Properties predicted by machine learning for possibly hypothetical materials (not first-principles results):

BaSrTb₄Hf₄O₁₆ [P2₁2₁2₁, #19] | ML-r2SCAN (remark: 4f levels left out) | estimated E_gap 4.95 eV
Sr₂Al₃Si [Pmm2, #25] | ML-r2SCAN | estimated E_gap 0.00 eV